Surrogate-model predictions

Within ML-estimated r2SCAN+rVV10, Fd-3m LaNi2(111) on Im-3m Fe(110) is found to have a work per unit area to separate the interface into two free surfaces of 2.91 J/m^2.
Im-3m Nb(110) on Cmce P(010) was studied in ML-estimated r2SCAN+rVV10 (remark: this method failed a lab check: work of separation), where its work per unit area to separate the interface into two free surfaces equals 3.15 J/m^2.
Fm-3m NbN(100) on Fd-3m NdPt2(111) was studied in ML-estimated r2SCAN+rVV10, where its work per unit area to separate the interface into two free surfaces equals 2.25 J/m^2.
Al(111) on K-ended KMgF3(001) (cubic perovskite structure) was studied in ML-estimated r2SCAN+rVV10 (remark: this method failed a lab check: a work of adhesion's change between two substrates), where its reversible work per unit area to separate the interface into two free surfaces equals 0.31 J/m^2.
Within ML-estimated r2SCAN+rVV10, Fm-3m NbN(100) on P63/mmc Li3P(0001) (remark: this method failed a lab check: work of separation) is found to have a work per unit area to separate the interface into two free surfaces of 1.04 J/m^2.
Within ML-estimated r2SCAN+rVV10, Fm-3m Pt(111) on P63/m Nb3Te4(10-10) is found to have a work per unit area to separate the interface into two free surfaces of 2.16 J/m^2.
P63/mmc WB2(10-12) on P63/mmc TaS2(0001) was studied in ML-estimated r2SCAN+rVV10, where its work per unit area to separate the interface into two free surfaces equals 1.46 J/m^2.
P21/c HfO2(10-1) on P-3m1 CaCd2As2(10-11) was studied in ML-estimated r2SCAN+rVV10, where its work per unit area to separate the interface into two free surfaces equals 0.94 J/m^2.
Within ML-estimated r2SCAN+rVV10, CuZn(110) on LiGaO2(010) (β-NaFeO2 structure) (remark: this method failed a lab check: a work of adhesion's change between two substrates) is found to have a reversible work per unit area to separate the interface into two free surfaces of 1.23 J/m^2.
P6/mmm YCo5(10-10) on P4/mbm Mo3B2(100) was studied in ML-estimated r2SCAN+rVV10, where its work per unit area to separate the interface into two free surfaces equals 5.19 J/m^2.
the interface between Pd(111) and B-ended MoB2(0001) was studied in ML-estimated r2SCAN+rVV10 (remark: this method has passed no lab check, and failed one on pairs that react), where its reversible work per unit area to separate the interface into two free surfaces equals 3.94 J/m^2.
Fm-3m Cu(100) on Pa-3 PdAs2(110) was studied in ML-estimated r2SCAN+rVV10, where its work per unit area to separate the interface into two free surfaces equals 2.1 J/m^2.
Within ML-estimated r2SCAN+rVV10, I4/mcm Hf2Ge(101) on Fm-3m TaC(100) is found to have a work per unit area to separate the interface into two free surfaces of 2.77 J/m^2.
Within ML-estimated r2SCAN+rVV10, Pa-3 PdAs2(110) on R-3m KYS2(10-14) (remark: this method failed a lab check: work of separation) is found to have a work per unit area to separate the interface into two free surfaces of 0.53 J/m^2.
Within ML-estimated r2SCAN+rVV10, Fd-3m ZnGa2O4(100) on I4mm Pb2ZrTiO6(110) [perovskite (100)] is found to have a work per unit area to separate the interface into two free surfaces of 2.24 J/m^2.
Within ML-estimated r2SCAN+rVV10, I4/mmm NbGa3(101) on P63/mcm Ti5Si3(0001) is found to have a work per unit area to separate the interface into two free surfaces of 3.35 J/m^2.